Approximate values from a learned model for possibly hypothetical materials:

When V3Se3I (space group P3m1) is calculated with ML-HSE06, the predicted Eg is 1.42 eV. We ran ML-HSE06 on NaGeSeO4 (space group Pnma) and found that its predicted Eg is 4.07 eV. We ran ML-HSE06 on Na3VO3S (space group R3c) and found that its predicted Eg is 4.40 eV. We ran ML-HSE06 on RuWCu2Ge2 (space group P-3m1) and found that its predicted Eg is 0.00 eV. We ran ML-HSE06 on K3LaBi8Sb2S18 (space group Pccn) and found that its predicted Eg is 1.87 eV. When CdSi4Hg3TeSe3 (space group P3m1) is calculated with ML-HSE06, the predicted Eg is 0.45 eV. When BaAcGd3Si3O13 (space group P2_1) is calculated with ML-HSE06, the predicted Eg is 6.48 eV. We ran ML-HSE06 on Al2GeTe (space group P-4m2) and found that its predicted Eg is 1.07 eV. We ran ML-HSE06 on TiNbPO7 (space group P2_1) and found that its predicted Eg is 3.95 eV. We ran ML-HSE06 on CsTh4I2Br2F5 (space group P2/m) and found that its predicted Eg is 0.15 eV. We ran ML-HSE06 on K2ScSi4O10F (space group I4/m) and found that its predicted Eg is 6.69 eV. We ran ML-DD-RSH-CAM with spin-orbit coupling on Hg2SnSiP4 (space group I-4) and found that its predicted Eg is 1.08 eV. We ran ML-HSE06 on NbVO4 (space group C2) and found that its predicted Eg is 2.04 eV. When AlInAg2O4 (space group P3c1) is calculated with ML-G0W0 with spin-orbit coupling, the predicted Eg is 2.05 eV. We ran ML-HSE06 on TiTaVO7 (space group P213) and found that its predicted Eg is 3.91 eV. We ran ML-HSEsol on HfNbO4F (space group Cc) and found that its predicted Eg is 4.81 eV. We ran ML-DD-r²SCANH with spin-orbit coupling on Cd2ZrO4 (space group Pm-3m) and found that its predicted Eg is 3.19 eV. We ran ML-HSE06 on MnTi(AsO4)2 (space group P2_1/m) and found that its predicted Eg is 2.92 eV. When MnGa2PO8 (space group Cmmm) is calculated with ML-HSE06, the predicted Eg is 0.00 eV. When K6Rb6MgCdBr16 (space group Fm-3m) is calculated with ML-HSE06, the predicted Eg is 4.60 eV. When Mg2CdTe3 (space group P3_1) is calculated with ML-HSE06, the predicted Eg is 2.72 eV. When rocksalt TbSb is calculated with ML-HSE06 (remark: 4f levels left out), the predicted Eg is 0.00 eV. We ran ML-HSE06 on In2AlAsTe3 (space group Pc) and found that its predicted Eg is 1.22 eV. When Ag2ZnO4 (space group Fddd) is calculated with ML-HSE06, the predicted Eg is 1.68 eV.